Crystal  Space group  System  Functional  Remark  Result
a-Zr–N (56 at.% Zr and 44 at.% N)  -  -  ML-r2SCAN meta-GGA  a learned potential made the glass; the modulus is about 15% above a fully relaxed glass's  elastic modulus 181 GPa
YP5O14  C2/c  interstitial H, in the growth that favours it most  ML-r²SCAN with HSE06 band edges  further charges may be stable  defect formation energy E^f for a mid-gap Fermi level 1.41 eV
HfTaO3N  Fmm2  Ta migration by the vacancy mechanism, charge: 3, path: the easiest  ML-r²SCAN on a learned potential's paths  -  Em 3.15 eV
ErAs contact on 4H-SiC(000-1)  -  -  ML-r²SCAN with HSE06 band edges  this method failed a lab check; 4f levels left out  Schottky barrier to the conduction band 2.74 eV
SrBe2CdO4  Cmmm  -  ML-r²SCAN+rVV10  -  bulk modulus B0 145 GPa
KSrTaSe4  P2_1  (101) face  ML-RPBE  -  energy of adsorption of NH2 (GGA-RPBE) 0.90 eV
a-HfNbSiOx (Hf:Nb:Si = 75:20:5)  -  -  ML-r²SCAN+rVV10  a learned potential made the glass  per-atom formation energy -3.50 eV atom⁻¹
La2PbSe2S2O12  C222_1  -  ML-HSE06 hybrid DFT  -  high-frequency dielectric constant ε∞ 3.20